# Predictions of a model fitted to DFT for possibly hypothetical materials

A neutral N vacancy in Ni2PN3 (space group Cmc21) (N-rich) was studied in ML-r²SCAN, where its Δμ$_{tot}$ equals 0.72 μ_B. V$_{Ba}$ (q = 0) in Li$_{3}$BaGe$_{2}$ (space group C2/m, monoclinic) (Ba-rich conditions) was studied in ML-r²SCAN, where its Δμ$_{tot}$ equals 0.00 μ_B. A neutral Se vacancy in Mg3SSe2 (space group Cc) (Se-rich) was studied in ML-r2SCAN+rVV10, where its Δμ$_{tot}$ equals 0.00 μ_B. A neutral S vacancy in NiS (space group P42/mmc) (S-rich) was studied in ML-r²SCAN, where its Δμ$_{tot}$ equals 0.00 μ_B. V$_{O}$ (q = 0) in Sr$_{5}$Cr$_{5}$O$_{14}$ (space group C2/m, monoclinic) (O-rich conditions) was studied in ML-r2SCAN+U, where its Δμ$_{tot}$ equals 1.63 μ_B. Within ML-r²SCAN, V$_{Mo}$ (q = 0) in MoMnGe (space group P-62m, hexagonal) (Mo-rich conditions) is found to have a Δμ$_{tot}$ of 0.43 μ_B. Within ML-r²SCAN, V$_{In}$ (q = 0) in Zr$_{5}$InPb$_{2}$ (space group I4/mcm, tetragonal) (In-rich conditions) is found to have a Δμ$_{tot}$ of 0.03 μ_B. Within ML-r²SCAN, V$_{N}$ (q = 0) in MgSc$_{13}$B$_{12}$N$_{7}$ (space group I4/m, tetragonal) (N-rich conditions) is found to have a Δμ$_{tot}$ of 0.00 μ_B.